Note: every value here is a machine-learned estimate of the named method's result; none was calculated or measured. Some random noise has been added.

The ML-r2SCAN+rVV10 result for the impurity-modified work of separation of Sn(100) in contact with Nb-ended Nb2AlC(0001) (211 MAX structure) across an interface containing Si at a dose of 6.0e14 cm^-2 (remark: this method has passed no lab check, and failed one on pairs that react) is 2.02 J/m2.
ML-HSE06 | S at an interstitial site with the Na_Ge substitutional defect as its nearest neighbour in Ge | neutral-pair binding energy (positive when the pair is more stable than its separate neutral parts) | 2.5 eV
Here the pair dissociation energy (energy needed to split the neutral pair into isolated neutral defects) for a complex of substitutional W and the Mn_i defect at nearest-neighbour separation in silicon is given by ML-HSE06 as 2.2 eV.
For Be substituting for Si located at the Si(110)/Ti3Pt5 (relaxed from COD 1522192) boundary (remark: an idealized interface), ML-r2SCAN gives the minimum segregation energy (interface minus semiconductor interior, at the most favourable site) as about -2.4 eV.
Q: What is the ML-r2SCAN+rVV10 impurity-modified work of separation for Ag(001) deposited over C at a dose of 6.0e14 cm^-2 on B-type pentoxide-type Nb2O5(111) (remark: this method failed a lab check: a work of adhesion's change between two substrates)? A: 0.6 J/m2.
Estimated pair dissociation energy (energy needed to split the neutral pair into isolated neutral defects) for Ru on the Hf sublattice in the first coordination shell of a vacancy left by a missing O atom in hafnon, HfSiO4 (ML-HSE06): 4.0 eV.
Property: work of separation; system: an overlayer of Na(110) on B-ended TiB2(0001) (aluminium diboride structure) with 2.8 atoms of H per square nanometre at the buried interface (remark: this method has passed no lab check, and failed one on pairs that react); ML-r2SCAN+rVV10 value: 2.25 J/m².
For a layer of Pd(001) on a substrate of TiO2(110) (rutile structure) with B at 0.18 monolayer coverage sandwiched between them (remark: this method failed a lab check: a work of adhesion's change between two substrates), ML-r2SCAN+rVV10 gives the relaxed separation energy per unit area as about 1.3 J/m².
The relaxed adhesion energy (work per area to split the interface, minimized over which surface keeps the impurity) for an overlayer of Al(001) on TaSi2(11-21) (C40 structure) with B at a dose of 6.1e14 cm^-2 at the buried interface (remark: this method has passed no lab check, and failed one on pairs that react), according to ML-r2SCAN+rVV10, is about 2.5 J/m2.
At the ML-HSE06 level, the incremental binding energy (separate cluster and interstitial minus the combined complex, all neutral) for the dopant-decorated vacancy Be4V in Ge with the Mn interstitial attached is 2.3 eV.
For a system consisting of an interstitial Mo atom as a nearest neighbour of Cd occupying one Sr site in SrTiO3, the ML-HSE06 neutral-state binding energy is 2.9 eV.
Result for the Ag(111)/B-ended aluminium diboride-type TiB2(0001) stack with a sheet density of 1.1e15 Ti atoms per cm² between the layers (remark: this method has passed no lab check, and failed one on pairs that react), ML-r2SCAN+rVV10 level, relaxed adhesion energy (work per area to split the interface, minimized over which surface keeps the impurity): 3.9 J/m².
The dopant segregation energy that ML-r2SCAN assigns to the RhO2/Si(110) heterointerface hosting substitutional Ga (remark: an idealized interface) is -0.8 eV.
